Output of a DFT surrogate for known or invented materials (not simulated directly).

When the β-Al1.5In0.25Ga0.25O3/β-AlIn0.25Ga0.75O3 heterojunction, (−201) orientation, at the in-plane lattice constant of β-Al0.75In0.25GaO3 is calculated with an ML model of a dielectric-dependent hybrid+SOC (remark: this method failed a lab check), the Ec(β-AlIn0.25Ga0.75O3) - Ec(β-Al1.5In0.25Ga0.25O3) is -0.37 eV.
When the β-Al1.25Ga0.75O3/β-Al1.5In0.25Ga0.25O3 heterojunction, (−201) orientation, at the in-plane lattice constant of β-Ga2O3 is calculated with an ML model of a dielectric-dependent hybrid+SOC (remark: this method failed a lab check), the Ec(β-Al1.5In0.25Ga0.25O3) - Ec(β-Al1.25Ga0.75O3) is 0.00 eV.
We ran an ML model of a dielectric-dependent hybrid+SOC on the AgTa0.25Nb0.75O3/Ba0.5Pb0.5TiO3 heterojunction, (001) orientation, at the in-plane lattice constant of SrHf0.75Sn0.25O3 (remark: this method failed a lab check) and found that its Ec(Ba0.5Pb0.5TiO3) - Ec(AgTa0.25Nb0.75O3) is 0.26 eV.
We ran an ML model of a dielectric-dependent hybrid+SOC on β-Ga2O3/β-AlIn0.25Ga0.75O3 on β-Al1.25In0.25Ga0.5O3(−201) (remark: this method failed a lab check) and found that its Ec(β-AlIn0.25Ga0.75O3) - Ec(β-Ga2O3) is 0.63 eV.
When the SrHfO3/CaZrO3 heterojunction, (001) orientation, at the in-plane lattice constant of SrSnO3 is calculated with an ML model of a dielectric-dependent hybrid+SOC (remark: this method failed a lab check), the Ec(CaZrO3) - Ec(SrHfO3) is -0.21 eV.
We ran an ML model of a dielectric-dependent hybrid+SOC on the β-Al1.5Ga0.5O3/β-Ga2O3 heterojunction, (001) orientation, at the in-plane lattice constant of β-Ga2O3 (remark: this method failed a lab check) and found that its Ec(β-Ga2O3) - Ec(β-Al1.5Ga0.5O3) is -1.27 eV.
We ran an ML model of a dielectric-dependent hybrid+SOC on the β-In0.25Ga1.75O3/β-Al1.5In0.5O3 heterojunction, (010) orientation, at the in-plane lattice constant of β-Al0.75In0.5Ga0.75O3 (remark: this method failed a lab check) and found that its Ec(β-Al1.5In0.5O3) - Ec(β-In0.25Ga1.75O3) is 1.03 eV.
When the YAl0.25Lu0.75O3/AgNbO3 heterojunction, (001) orientation, at the in-plane lattice constant of CaHfO3 is calculated with an ML model of a dielectric-dependent hybrid+SOC (remark: this method failed a lab check), the Ec(AgNbO3) - Ec(YAl0.25Lu0.75O3) is -3.67 eV.
We ran an ML model of a dielectric-dependent hybrid+SOC on the NaNb0.5Sb0.5O3/Ba0.5Pb0.5TiO3 heterojunction, (001) orientation, at the in-plane lattice constant of Sr0.5Pb0.5TiO3 (remark: this method failed a lab check) and found that its Ec(Ba0.5Pb0.5TiO3) - Ec(NaNb0.5Sb0.5O3) is -0.72 eV.
We ran an ML model of a dielectric-dependent hybrid+SOC on the β-Al1.25In0.5Ga0.25O3/β-Al1.5In0.5O3 heterojunction, (−201) orientation, at the in-plane lattice constant of β-Al1.25Ga0.75O3 (remark: this method failed a lab check) and found that its Ec(β-Al1.5In0.5O3) - Ec(β-Al1.25In0.5Ga0.25O3) is 0.40 eV.
We ran an ML model of a dielectric-dependent hybrid+SOC on the Y0.5Bi0.5GaO3/BiScO3 heterojunction, (001) orientation, at the in-plane lattice constant of SrTiO3 (remark: this method failed a lab check) and found that its Ec(BiScO3) - Ec(Y0.5Bi0.5GaO3) is -0.63 eV.
When the BaSnO3/Ba0.5Sr0.5HfO3 heterojunction, (001) orientation, at the in-plane lattice constant of Ba0.5Sr0.5ZrO3 is calculated with an ML model of a dielectric-dependent hybrid+SOC (remark: this method failed a lab check), the Ec(Ba0.5Sr0.5HfO3) - Ec(BaSnO3) is 3.06 eV.